Values estimated by a neural network for possibly hypothetical materials (not first-principles results).

Q: What does ML-r2SCAN+rVV10 give for the (110) surface of LaDyMgPdO6 (space group Cm) (remark: 4f levels left out)?
A: The valence band maximum below the vacuum level is 4.81 eV.

Task: estimate the ML-r2SCAN result for the (10-1) surface of KNiF5 (space group P21/c).
Answer: valence band maximum below the vacuum level 8.93 eV

Q: What does ML-r2SCAN give for a ZnSiP2(120) slab (space group #33)?
A: The valence band maximum below the vacuum level is 5.52 eV.

Q: What does ML-r2SCAN give for a SnHf3O8(11-2) slab (space group #2)?
A: The valence band maximum below the vacuum level is 6.98 eV.

Task: estimate the ML-r2SCAN result for a PbSi3O4(10-10) slab (space group #190).
Answer: valence band maximum below the vacuum level 4.95 eV

Task: estimate the ML-r2SCAN result for an Er2ZnO4(100) slab (space group #227) (remark: 4f levels left out).
Answer: valence band maximum below the vacuum level 5.20 eV

Task: estimate the ML-r2SCAN result for the (110) surface of Mg4ZnS5 (space group I-4m2).
Answer: valence band maximum below the vacuum level 6.64 eV

Q: What does ML-r2SCAN+U give for a Sr2Bi2F10·H2O(001) slab (space group #64)?
A: The valence band maximum below the vacuum level is 7.47 eV.

Task: estimate the ML-r2SCAN+U result for a CuCr2O7(0001) slab (space group #166).
Answer: valence band maximum below the vacuum level 8.57 eV

Task: estimate the ML-r2SCAN result for a ZnGaAlS4(100) slab (space group #82).
Answer: valence band maximum below the vacuum level 6.63 eV

Task: estimate the ML-r2SCAN result for a LiAuS(110) slab (space group #12).
Answer: valence band maximum below the vacuum level 5.31 eV

Task: estimate the ML-r2SCAN result for a C15H10N4O2(010) slab (space group #2).
Answer: valence band maximum below the vacuum level 5.45 eV

Q: What does ML-r2SCAN give for a Sr5OS4(120) slab (space group #79)?
A: The valence band maximum below the vacuum level is 4.35 eV.

Task: estimate the ML-r2SCAN+rVV10 result for a Cs2UO4(001) slab (space group #139).
Answer: valence band maximum below the vacuum level 3.45 eV

Task: estimate the ML-r2SCAN+rVV10 result for a Ba2AlSbS5(011) slab (space group #62).
Answer: valence band maximum below the vacuum level 4.90 eV

Task: estimate the ML-r2SCAN result for a Rb6As2TeSe3S4(001) slab (space group #11).
Answer: valence band maximum below the vacuum level 4.50 eV

Task: estimate the ML-r2SCAN result for a CaTiTeO6(112) slab (space group #33).
Answer: valence band maximum below the vacuum level 6.88 eV

Q: What does ML-r2SCAN give for the (101) surface of LiNaGdNbO5 (space group P4/nmm)?
A: The valence band maximum below the vacuum level is 5.04 eV.

Task: estimate the ML-r2SCAN result for a PbS(100) slab (space group #225).
Answer: valence band maximum below the vacuum level 4.48 eV

Q: What does ML-r2SCAN+rVV10 give for a CsCd(NO3)Br2(10-12) slab (space group #194)?
A: The valence band maximum below the vacuum level is 6.30 eV.

Task: estimate the ML-r2SCAN result for the (010) surface of Zr2SeO5 (space group Cmcm).
Answer: valence band maximum below the vacuum level 6.21 eV

Q: What does ML-r2SCAN+rVV10 give for a NaLiCa4Sb2SeO(100) slab (space group #123)?
A: The valence band maximum below the vacuum level is 2.77 eV.

Task: estimate the ML-r2SCAN result for a PdB2O4(211) slab (space group #122).
Answer: valence band maximum below the vacuum level 6.47 eV

Task: estimate the ML-r2SCAN result for a CaBe(CO3)2(210) slab (space group #15).
Answer: valence band maximum below the vacuum level 6.97 eV